Sc18Ga3Sb2P4S9 (P4mm) was studied in ML-r2SCAN, where its rms Fermi velocity equals 4.35 ×10⁵ m/s.
Ba2MgPt3Sn4 (P-4m2) was studied in ML-r2SCAN, where its rms Fermi velocity equals 6.14 ×10⁵ m/s.
Ge1 Pd2 Si1 Y1 (I4mm) was studied in ML-r2SCAN, where its rms Fermi velocity equals 6.71 ×10⁵ m/s.
Within ML-r2SCAN, Zr2TaCo8Sc (R3m) is found to have a rms Fermi velocity of 2.29 ×10⁵ m/s.